Machine-learning estimates, not calculations

trigonal ZrTe2(0001)/trigonal Zr5Te6(10-10) by ML-r2SCAN+rVV10 → work of separation 0.29 J m-2